Formula; Space group; Case; Theory; Remark; Result
copper monoselenide; No. 225; -; ML-r2SCAN+rVV10; -; shear modulus 30.2 GPa
double-layer ZrBr2; -; -; ML-r2SCAN+rVV10; this method failed a lab check; work of separation 0.250 J/m²
LiTm2NbO6(011) surface; No. 14; -; ML-DFT-r2SCAN; -; surface energy 1.13 J/m²
Mg2ZnS3; No. 9; N_S defect; an ML model of the study of a defect (r2SCAN, against HSE06's band edges); further charges may be stable; defect's formation energy in mid-gap, under the growth that favours it 1.79 eV
amorphous Ti76Ta24 oxide; -; -; ML-r2SCAN with HSE06's shift; "a learned potential made the glass; this method failed a lab check"; estimated Tauc gap 4.10 eV
Pt(111) on a NbSi2(11−21) substrate; -; -; ML-r2SCAN+rVV10; this method failed a lab check; work of separation 4.68 J/m²
TaTi3Nb3InNiSe3; No. 11; -; ML-DFT-r2SCAN; -; bulk modulus 125 GPa
TlPaO3; Pm-3m; -; ML-DFT-r2SCAN; -; hole mass 0.66 m_e
hexagonal NbN(10-10)/hexagonal Hf(10-10); -; -; ML-r2SCAN+rVV10; this method failed a lab check; work of separation 4.27 J/m²
Ta14WIr; No. 65; -; ML-DFT-r2SCAN; -; formation energy -0.13 eV per atom
Al2Fe2Ni3P2O14; I-4; -; ML-r2SCAN+U; -; bulk modulus 169 GPa
AlSb(001)–Zr6FeAl2 interface; -; -; ML-r2SCAN with HSE06 band edges; this method failed a lab check; electron barrier 0.84 eV